Predictions of a model fitted to DFT for real and hypothetical materials (not simulated directly)

We ran ML-GW (G0W0 from r2SCAN) on YFeTcAgO7 [I4_1/a, No. 88] and found that its predicted VBM–CBM gap is 1.07 eV.

We ran ML-r2SCAN+rVV10 on a stack of two GeP2S6 monolayers (remark: this method failed a lab check) and found that its ideal work of separation is 0.259 J/m2.

When the BiCd2VO6(221) surface [Cmcm, No. 63] (from the bulk band edges) is calculated with ML-r2SCAN, the ionisation energy is 6.75 eV.

We ran ML-r2SCAN on the HgGa2SiAs4(110) surface [I-4, No. 82] and found that its ionisation energy is 5.22 eV.

We ran ML-r2SCAN+rVV10 on the Sc (0001)/B-terminated HfB2 (0001) interface (remark: this method failed a lab check) and found that its work of separation W_sep is 6.07 J/m2.

When In0.3125Al0.6875As0.1875P0.8125/InAlAs (In content 37.5%), strained to GaAs (001) is calculated with ML-HSE06+SOC (remark: this method failed a lab check), the conduction band step from In0.3125Al0.6875As0.1875P0.8125 to In0.375Al0.625As is 0.18 eV.

We ran ML-r2SCAN on Mo2Fe3 [Fdd2, No. 43] and found that its unscreened plasma frequency is 2.57 eV.

We ran ML-r2SCAN on Cr4C3P [Pmm2, No. 25] and found that its modulus of rigidity is 189 GPa.

We ran ML-r2SCAN with hybrid band edges on amorphous Hf0.7Ta0.3O2.15 deposited on 4H-SiC (remark: a learned potential made the glass; this method failed a lab check) and found that its electron barrier height is 0.64 eV.

When K on Ba's site in BaHfSi3O9 [P-6c2] is calculated with ML-r2SCAN with HSE06 band edges (remark: further charges may be stable), the acceptor level (0/−1) above E_v is 1.34 eV.

When CaPdO3 [R3c, No. 161] is calculated with ML-r2SCAN (remark: without LO-TO splitting), the highest-frequency Γ mode without LO–TO splitting is 613 cm⁻¹.

When NiAl (110)/single-layer HfS2 is calculated with ML-r2SCAN+rVV10 with HSE06 band edges (remark: this method failed a lab check), the n-type Schottky barrier is 0.31 eV.